Surrogate-model predictions

LaRh2(111)/NaScO2(0001) / estimated r2SCAN+rVV10 (remark: this method failed a lab check: work of separation) / work of separation 1.83 J/m²
NbIr3(110)/Pd(110) / estimated r2SCAN+rVV10 / work of separation 6.05 J/m²
TlBr(110)/SrHfO3(001) / estimated r2SCAN+rVV10 / work of separation 0.98 J/m²
Re(10-10)/BaSiO3(001) / estimated r2SCAN+rVV10 (remark: this method failed a lab check: work of separation) / work of separation 1.51 J/m²
Bi2Te2Se(0001)/CaF2(111) / estimated r2SCAN+rVV10 / work of separation 0.21 J/m²
Y(0001) on Ta3N5(110) (pseudobrookite structure) / estimated r2SCAN+rVV10 (remark: this method failed its lab check) / work of separation 2.65 J/m²
tetragonal BaTiO3(100)/SrBi2Ta2O9(100) / estimated r2SCAN+rVV10 / work of separation 1.63 J/m²
Ni2Si(100)/Ir2P(110) / estimated r2SCAN+rVV10 / work of separation 3.57 J/m²
Sc2C(01-11)/Ni(100) / estimated r2SCAN+rVV10 / work of separation 3.59 J/m²
IrO2(100)/NdGaO3(100) / estimated r2SCAN+rVV10 (remark: this method failed a lab check: work of separation) / work of separation 3.14 J/m²
A15 W(100)/Ag2O3(010) / estimated r2SCAN+rVV10 (remark: this method failed a lab check: work of separation) / work of separation 8.21 J/m²
In(110)/KLaO2(10-14) / estimated r2SCAN+rVV10 (remark: this method failed a lab check: work of separation) / work of separation 0.6 J/m²
Pm-3m PrB6(111) on P63/mmc Ti3AlC2(0001) / estimated r2SCAN+rVV10 / work of separation 3.7 J/m²
P63/mmc Ti2AlN(10-10) on Fm-3m NaI(100) / estimated r2SCAN+rVV10 (remark: this method failed a lab check: work of separation) / work of separation 0.36 J/m²
Ag3Sn(100)/LaNi2(111) / estimated r2SCAN+rVV10 / work of separation 2 J/m²
Sb(0001)/Nb4AlC3(0001) / estimated r2SCAN+rVV10 / work of separation 1.9 J/m²